Machine-learning estimates (not calculations)

Calculations on a trigonal Sc2C (0001) contact on tetragonal AlInP2 (100) [zincblende (110)] with ML-r²SCAN+rVV10 with HSE06 band edges (remark: this method failed a lab check) yield an electron barrier of 0.83 eV.

Calculations on HgSSb6Si3Zn3 (space group R3) with ML-r²SCANh yield an electronic permittivity of 12.4.

With ML-r²SCAN, we obtain for the crystalline PbC–HfO2 interface, interfacial oxygen 4.5 nm⁻² (remark: a learned potential made the glass) a unrelaxed work of separation of 2.37 J/m².

Calculations on the (0001) surface of AgTi12Fe6O6N6 (space group P-62m) with ML-RPBE yield an adsorption energy of H by RPBE of -0.22 eV.

With ML-HSE, we obtain for Na9Li3Be12As8P4 (space group P4/nmm) a predicted band gap of 1.72 eV.

With ML-HSE06 with spin–orbit coupling, we obtain for an Al0.0625Ga0.9375As0.3125P0.6875/AlxGa1−xP (x = 0.3125) heterostructure, pseudomorphic on GaAs(001) (remark: this method failed a lab check) an electron barrier from the first layer into the second of -0.20 eV.

With ML-r²SCAN, we obtain for B8Fe6Ta7 (space group P6/m) a plasma frequency of 1.80 eV.

With ML-r²SCAN, we obtain for zirconium dissolved at low concentration in Os (space group Im-3m) a heat of solution from its element of -0.66 eV.

With ML-r²SCAN with hybrid band edges, we obtain for the Hf0.6Y0.4O1.54N0.17/ML MoS2 heterojunction (remark: a learned potential made the glass; this method failed a lab check) an electron barrier of 2.88 eV.

Calculations on C9H7Cl2NO (space group P-1) with ML-r²SCAN and r²SCAN+rVV10 yield a static permittivity of 4.03.

With ML-r²SCAN, we obtain for AsCoSb (space group Pmn2_1) a bulk modulus of 121 GPa.

Calculations on the (100) surface of Mn2In2OF10 (space group C2/m) (from the bulk band edges) with ML-HSE yield an ionization potential of 8.87 eV.